Compound; Symmetry; Method; Vibrational Helmholtz free energy at 200 K [meV per atom]
CeBr3 (cerous bromide); P21/m, no. 11; ML-r2SCAN+rVV10; -17.0
K4 O12 Pu1 U1 W2; P1, no. 1; ML-r2SCAN+U+rVV10; 39.2
(NH4)2C4N12; C2/c, no. 15; ML-r2SCAN+rVV10; 186.1
Bi3 Ga1 O6; R3m, no. 160; ML-r2SCAN+rVV10; 31.8
Cs2KIrI6; P1; ML-r2SCAN+U; -39.3
Cu2 Se3 Si1; Cmc21, no. 36; ML-r2SCAN+rVV10; 7.7
Cu3 H2 Mo2 O10; P-1, no. 2; ML-r2SCAN meta-GGA; 86.1
As3 Nb1 O12 Ti1; R3c, no. 161; ML-r2SCAN meta-GGA; 66.3
As1 Au2 Pd1 Sb3 Y2; P4/mmm, no. 123; ML-r2SCAN meta-GGA; -19.6
Co1 Cs1 O2; P4/nmm, no. 129; ML-r2SCAN+U; 29.3
SbAsS3; Cmc21; ML-r2SCAN+rVV10; 7.0
Ga2S3 (digallium trisulfide); I41md, no. 109; ML-r2SCAN+rVV10; 22.8